a-InZnGaOx (In:Zn:Ga = 43:36:21) | ML-r2SCAN+rVV10 (remark: a learned potential made the glass) | mean coordination of the cations: 4.88
a-La0.32Zr0.27Al0.23Y0.18O1.64 | ML-r2SCAN+rVV10 (remark: a learned potential made the glass) | mean coordination of the cations: 6.08
a-Ga0.69Ge0.31O1.66 | ML-r2SCAN+rVV10 (remark: a learned potential made the glass) | mean coordination of the cations: 4.59
amorphous V82Zr18 oxide | ML-r2SCAN+rVV10 (remark: a learned potential made the glass) | mean coordination of the cations: 5.35
non-crystalline Si–La–O (30.8 at.% Si, 3 at.% La and 66.2 at.% O) | ML-r2SCAN+rVV10 (remark: a learned potential made the glass) | mean coordination of the cations: 4.17
a-Si0.73Mg0.25Y0.02O1.74 | ML-r2SCAN+rVV10 (remark: a learned potential made the glass) | mean coordination of the cations: 4.18
a-Sn0.65Mg0.35O1.65 | ML-r2SCAN+rVV10 (remark: a learned potential made the glass) | mean coordination of the cations: 5.58
amorphous silicon calcium oxynitride (Si0.7Ca0.3O1.074N0.418) | ML-r2SCAN+rVV10 (remark: a learned potential made the glass) | mean coordination of the cations: 4.62
amorphous Hf44Al30Si26 oxynitride with 35% N | ML-r2SCAN+rVV10 (remark: a learned potential made the glass) | mean coordination of the cations: 5.00
a-Zr0.55Y0.19Sr0.17Si0.09O1.73 | ML-r2SCAN+rVV10 (remark: a learned potential made the glass) | mean coordination of the cations: 6.24
amorphous Zr60B25Nb15 oxide | ML-r2SCAN+rVV10 (remark: a learned potential made the glass) | mean coordination of the cations: 5.72
amorphous Te65La35 oxide | ML-r2SCAN+rVV10 (remark: a learned potential made the glass) | mean coordination of the cations: 5.09
amorphous Si81Ca19 oxynitride with 64% N | ML-r2SCAN+rVV10 (remark: a learned potential made the glass) | mean coordination of the cations: 4.41
amorphous titanium lanthanum oxynitride (Ti0.63La0.37O1.275N0.36) | ML-r2SCAN+rVV10 (remark: a learned potential made the glass) | mean coordination of the cations: 5.98
a-Zn0.33Ga0.3Sn0.23In0.14O1.45 | ML-r2SCAN+rVV10 (remark: a learned potential made the glass) | mean coordination of the cations: 4.95
amorphous Ti67Ta20Zr13 oxide | ML-r2SCAN+rVV10 (remark: a learned potential made the glass) | mean coordination of the cations: 5.80